Task: estimate the ML-r²SCAN with HSE06 band edges result for Cs vacancy in Cs3In2P3 [P21/m] (in the growth that favours it most) (remark: further charges may be stable).
Answer: defect formation energy with EF halfway between the VBM and CBM 0.5 eV

Task: estimate the ML-HSE06 result for NaTaN2 [P2/c].
Answer: electronic part of the relative permittivity (εel) 6.9

Task: estimate the ML-r²SCAN+rVV10 result for monolayer Bi₂Te₃ in contact with NbN(100).
Answer: unrelaxed W_sep 1.0 J m-2

Task: estimate the ML-r²SCAN result for the (110) surface of AlTiO2 [P4/mmm].
Answer: r²SCAN ΔE_ads(H) -0.5 eV

Task: estimate the ML-r²SCAN+rVV10 result for Ga2MoO6 [Pbcn].
Answer: electron effective mass m* 1.4 m_0

Q: What does ML-r²SCAN give for Pt₆Ni₅In [Immm, No. 71]?
A: The ωp is 5.1 eV.

Task: estimate the ML-r²SCAN+rVV10 result for Cu₅Te₂F [P1, No. 1].
Answer: E_f -0.3 eV per atom

Task: estimate the ML-HSE06 result for a N_{O} center in TiSiO₄ [F-43m, No. 216] (remark: further charges may be stable).
Answer: ε(0/-1) − Ev 3.0 eV